ZrCu$_{5}$ deposited on AlGaN$_{2}$(000-1)
functional: ML-r2SCAN with HSE06 band edges
remark: this method failed a lab check
n-type Schottky barrier: 1.95 eV

CaAu$_{5}$ deposited on 4H-SiC(000-1)
functional: ML-r2SCAN with HSE06 band edges
remark: this method failed a lab check
n-type Schottky barrier: 1.18 eV

TaNi$_{2}$Ga deposited on ZnO(0001)
functional: ML-r2SCAN with HSE06 band edges
remark: this method failed a lab check
n-type Schottky barrier: -0.74 eV

Mg$_{2}$Y deposited on InGaAs$_{2}$(001)
functional: ML-r2SCAN with HSE06 band edges
remark: this method failed a lab check
n-type Schottky barrier: -0.37 eV

YIn$_{3}$ deposited on Si(110), with segregated W
functional: ML-r2SCAN with HSE06 band edges
remark: this method failed a lab check
n-type Schottky barrier: 0.48 eV

HfIr$_{3}$ deposited on CdSe(0001)
functional: ML-r2SCAN with HSE06 band edges
remark: this method failed a lab check
n-type Schottky barrier: -0.42 eV

ZrRu$_{2}$ deposited on AlP(001)
functional: ML-r2SCAN with HSE06 band edges
remark: this method failed a lab check
n-type Schottky barrier: 0.52 eV

V$_{2}$AlC deposited on 3C-SiC(001)
functional: ML-r2SCAN with HSE06 band edges
remark: this method failed a lab check
n-type Schottky barrier: 0.30 eV

TiNi$_{2}$Ga deposited on BeTe(110)
functional: ML-r2SCAN with HSE06 band edges
remark: this method failed a lab check
n-type Schottky barrier: 1.64 eV

LaSi$_{2}$ deposited on GaN(10-10)
functional: ML-r2SCAN with HSE06 band edges
remark: this method failed a lab check
n-type Schottky barrier: 0.75 eV

Be deposited on diamond(111)
functional: ML-r2SCAN with HSE06 band edges
remark: this method failed a lab check
n-type Schottky barrier: 4.51 eV

TaB deposited on InGaAs$_{2}$(001)
functional: ML-r2SCAN with HSE06 band edges
remark: this method failed a lab check
n-type Schottky barrier: 0.02 eV

NiGe deposited on ZnO(000-1)
functional: ML-r2SCAN with HSE06 band edges
remark: this method failed a lab check
n-type Schottky barrier: -0.03 eV

TaMoN on 4H-SiC(000-1)
functional: ML-r2SCAN with HSE06 band edges
remark: this method failed a lab check
n-type Schottky barrier: 1.27 eV

Zr$_{6}$FeAl$_{2}$ deposited on CdSe(000-1)
functional: ML-r2SCAN with HSE06 band edges
remark: this method failed a lab check
n-type Schottky barrier: -0.05 eV

V$_{2}$AlC deposited on c-BN(001)
functional: ML-r2SCAN with HSE06 band edges
remark: this method failed a lab check
n-type Schottky barrier: 2.73 eV

Ta$_{2}$Ni deposited on InGaAs$_{2}$(001)
functional: ML-r2SCAN with HSE06 band edges
remark: this method failed a lab check
n-type Schottky barrier: 0.02 eV

LaGa$_{2}$ deposited on Ge(111)
functional: ML-r2SCAN with HSE06 band edges
remark: this method failed a lab check
n-type Schottky barrier: 0.40 eV

PdTe deposited on Ge(111)
functional: ML-r2SCAN with HSE06 band edges
remark: this method failed a lab check
n-type Schottky barrier: 0.67 eV

PtGe deposited on Ge(001)
functional: ML-r2SCAN with HSE06 band edges
remark: this method failed a lab check
n-type Schottky barrier: 0.71 eV

PdH on ZnTe(110)
functional: ML-r2SCAN with HSE06 band edges
remark: this method failed a lab check
n-type Schottky barrier: 1.14 eV

C49-TiSi2 on α-Ga2O3(11-20)
functional: ML-r2SCAN with HSE06 band edges
remark: this method failed a lab check
n-type Schottky barrier: 0.36 eV

RuZn$_{3}$ deposited on AlN(0001)
functional: ML-r2SCAN with HSE06 band edges
remark: this method failed a lab check
n-type Schottky barrier: 2.68 eV

YC$_{2}$ deposited on Si(001)
functional: ML-r2SCAN with HSE06 band edges
remark: this method failed a lab check
n-type Schottky barrier: 0.29 eV